(010)-oriented Bi<sub>2</sub>S<sub>3</sub> surface in Ima2
functional: ML-r²SCAN
IP: 5.73 eV

Mo(111)/KLaO<sub>2</sub>(10-14) Schottky contact, fit 3
functional: ML-r2SCAN+rVV10 with HSE06 band edges
remark: this method failed a lab check
n-SBH: 1.39 eV

Ti<sub>2</sub>AuZn<sub>2</sub> in P4/mbm
functional: ML-r²SCAN
plasma frequency: 2.37 eV

InCu2YS4 in Ama2, Ba on In's site
functional: ML-r2SCAN with HSE06 band edges
remark: further charges may be stable
E(+1/0) - E<sub>VBM</sub>: 0.30 eV

In<sub>0.1875</sub>Al<sub>0.8125</sub>As<sub>0.5625</sub>Sb<sub>0.4375</sub>/AlGaSb (Al fraction 0.6875) on GaAs(001)
functional: ML-HSE06+SOC
remark: this method failed a lab check
CBO (second layer − the first layer): -0.05 eV

bilayer HfS<sub>2</sub>
functional: ML-r2SCAN+rVV10
remark: this method failed a lab check
ideal work of separation: 0.273 J m-2

LaAu<sub>9</sub>Zn<sub>3</sub> in C2/m
functional: ML-r²SCAN
bulk modulus: 122 GPa

CuBeSe<sub>2</sub> in I-42d
functional: ML-GGA-PBEsol
intrinsic resistivity at 300 K: 38.6 μΩ-cm

AlAs(001) covered by Cr<sub>3</sub>Si
functional: ML-r2SCAN with HSE06 band edges
remark: this method failed a lab check
n-SBH: 0.91 eV

a-As<sub>0.4</sub>Se<sub>0.32</sub>Te<sub>0.16</sub>Si<sub>0.08</sub>Ge<sub>0.04</sub>
functional: ML-r2SCAN+D3
remark: a learned potential made the glass
energy of formation: -0.03 eV atom⁻¹

Rb<sub>2</sub>SnTe<sub>4</sub> in Pnma, Te-site Br (BrTe)
functional: ML-r2SCAN with HSE06 band edges
remark: further charges may be stable
E(0/-1) - E<sub>VBM</sub>: 0.83 eV

(10-10)-oriented Ca<sub>2</sub>Mo<sub>3</sub>O<sub>8</sub> surface in P6<sub>3</sub>mc
functional: ML-r2SCAN+U+rVV10
IP: 4.56 eV

Fe<sub>3</sub>Ga<sub>13</sub>O<sub>26</sub>H<sub>10</sub> in R-3m
functional: ML-r²SCAN
static dielectric constant ε<sub>0</sub>: 13.2

Rb<sub>3</sub>SrAgCl<sub>6</sub> in Pnma
functional: ML-HSE06
high-frequency relative permittivity: 2.57

(210)-oriented Na<sub>3</sub>Pd surface in Fm-3m
functional: ML-r²SCAN
surface energy per unit area: 0.34 J m-2

GaAg2HoS4 in P1, triclinic
functional: ML-HSE06
remark: 4f levels left out
predicted bandgap: 2.07 eV

HgY2Te4 in P3c1
functional: ML-HSE06
high-frequency relative permittivity: 8.6

VN(100) contact to 1L-HfS<sub>2</sub>
functional: ML-r2SCAN+rVV10 with HSE06 band edges
remark: this method failed a lab check
n-SBH: 0.26 eV

Cs<sub>2</sub>LiSiP<sub>2</sub> in C2
functional: ML-r2SCAN+rVV10
predicted bandgap: 1.16 eV

ZnSe(001) covered by ScIr
functional: ML-r²SCAN
interfacial energy: 0.24 J m-2

YCdScTe<sub>4</sub> in Imma
functional: ML-r²SCAN
direction-averaged phonon thermal conductivity of the isotopically pure crystal at room temperature from the Boltzmann transport equation with r2SCAN: 2.70 W/(m K)

Pt<sub>7</sub>In<sub>3</sub> in C2/m
functional: ML-r²SCAN
formation enthalpy: -0.45 eV atom⁻¹

RaB2Te6 in Cmce, neutral B vacancy, B-rich
functional: ML-r²SCAN
formation energy: 1.26 eV

Y<sub>2</sub>O<sub>3</sub>(110)/CuZn(110) interface
functional: ML-r2SCAN+rVV10
remark: this method failed a lab check
work of separation W<sub>sep</sub>: 1.11 J m-2

FeLuIn<sub>2</sub>O<sub>6</sub> in R3
functional: ML-r2SCAN+U
remark: without LO-TO splitting
highest phonon wavenumber at q = 0 (without LO–TO splitting): 629 cm-1

GaN(000-1) covered by Ti<sub>3</sub>Ir
functional: ML-r2SCAN with HSE06 band edges
remark: this method failed a lab check
n-SBH: 0.75 eV

Y<sub>2</sub>TiO<sub>5</sub> in Pnma, H interstitial defect (H<sub>i</sub>)
functional: an ML model of the study of a defect (r2SCAN, against HSE06's band edges)
remark: further charges may be stable
E<sub>f</sub>(defect) at E<sub>F</sub> = (E<sub>V</sub> + E<sub>C</sub>)/2 for the most favorable chemical potentials: 0.64 eV

Ti3Mn2Fe9Ge2 in P63/mmc
functional: ML-r²SCAN
shear modulus G: 83 GPa

Sc<sub>2</sub>NiGe in P2<sub>1</sub>/m
functional: ML-r²SCAN
plasma frequency: 1.71 eV

a-SiO<sub>2</sub>/(Y,Ag)O<sub>x</sub>/a-HfO<sub>2</sub> (Y:Ag = 75:25 in the interlayer)
functional: ML-r²SCAN
remark: a learned potential made the glass; this method failed a lab check; the HfO2 is largely crystalline
Vth change: -0.705 V

Be<sub>3</sub>Fe/a-ZrO<sub>2</sub>
functional: ML-r²SCAN
remark: a learned potential made the glass; this method failed a lab check
effective work function: 3.76 eV

NbP2Se6 in P1
functional: ML-r2SCAN+rVV10
valence-band hole effective mass: 3.3 m_e